Within ML-r2SCAN, Nb$_{4}$Ru$_{5}$Al (P4/mmm, #123) is found to have a phonon-limited resistivity at 300 K of 59 μΩ cm. Within ML-PBEsol, Hf4ZnGa10Al (P4mm) is found to have a phonon-limited resistivity at 300 K of 14.1 μΩ cm. Sc$_{4}$GaTe (P4/nmm, #129) was studied in ML-r2SCAN, where its phonon-limited resistivity at 300 K equals 60 μΩ cm. Within ML-r2SCAN, ZnGa$_{3}$Ge$_{2}$O$_{6}$ (C2/m, #12) is found to have a phonon-limited resistivity at 300 K of 22.9 μΩ cm. Ag3Au3In (Cm) was studied in ML-r2SCAN, where its phonon-limited resistivity at 300 K equals 6.0 μΩ cm. Within ML-r2SCAN, NbPTe$_{3}$Se (P-1, #2) is found to have a phonon-limited resistivity at 300 K of 123 μΩ cm. BaCaSn$_{2}$ (Pmmn, #59) was studied in ML-PBEsol, where its phonon-limited resistivity at 300 K equals 78 μΩ cm. SbPtS (P2$_{1}$3, #198) was studied in ML-PBEsol+SOC, where its phonon-limited resistivity at 300 K equals 75 μΩ cm. Within ML-PBEsol+SOC, Pt2CuIn (P4/mmm) is found to have a phonon-limited resistivity at 300 K of 9.0 μΩ cm. Within ML-PBEsol, CdY5S4 (I4/m) is found to have a phonon-limited resistivity at 300 K of 41.7 μΩ cm. Within ML-PBEsol+SOC, ThNiP$_{3}$ (I4mm, #107) is found to have a phonon-limited resistivity at 300 K of 30.6 μΩ cm. LiNiGe$_{2}$ (Cmcm, #63) was studied in ML-r2SCAN, where its phonon-limited resistivity at 300 K equals 17.2 μΩ cm.